the (115) Ir₆CrW surface (space group P4/mmm) was studied in ML-r²SCAN, where its WF equals 5.20 eV.
Within ML-r²SCAN, zirconia with a Mg₃Au metal gate (remark: a learned potential made the glass; this method failed a lab check) is found to have an EWF of 3.55 eV.
vanadium(110) in contact with lanthanum phosphate (001) was studied in ML-r2SCAN+rVV10 (remark: this method failed a lab check), where its ideal work of separation equals 1.47 J m-2.
Within ML-r²SCAN, Ca in Al at 700 K is found to have a Gibbs energy of GB segregation of -1.07 eV.
amorphous Ca67Zr20Al13 was studied in ML-r²SCAN (remark: a learned potential made the glass; the modulus is about 15% above a fully relaxed glass's), where its modulus of elasticity equals 23.3 GPa.
amorphous Fe52Si26B22 was studied in ML-r²SCAN (remark: a learned potential made the glass), where its gravimetric density equals 6.22 g/cm^3.
Within ML-HSE, yttrium at the gallium position in AlGa₃N₄ (space group P-43m) (remark: further charges may be stable) is found to have a (0/−1) level relative to the valence band maximum of 4.32 eV.
the (01-11) Mg₂H₃Cl surface (space group P-3m1) was studied in ML-r²SCAN, where its E_surf equals 0.31 J m-2.
indium(101) in contact with magnesium fluoride (101) was studied in ML-r2SCAN+rVV10 (remark: this method failed a lab check), where its ideal work of separation equals 0.32 J m-2.
Within ML-r2SCAN+rVV10, Ga₃CsSb₂Te₂ (space group I-4m2) (temperature: 300) is found to have an isotopically pure average lattice thermal conductivity at 300 K (r2SCAN, BTE) of 2.73 W/m-K.
Within ML-r2SCAN+rVV10, glassy MgO–SnO₂–WO₃–In₂O₃ (80.8 mol% MgO, 13.1 mol% SnO₂, 5.1 mol% WO₃, 1 mol% In₂O₃) (remark: a learned potential made the glass) is found to have a modulus of elasticity of 126 GPa.
Within ML-r2SCAN+rVV10, glassy TiO₂–Al₂O₃–MgO (59.9 mol% TiO₂, 13 mol% Al₂O₃, 27.1 mol% MgO) (remark: a learned potential made the glass) is found to have a gravimetric density of 3.60 g/cm^3.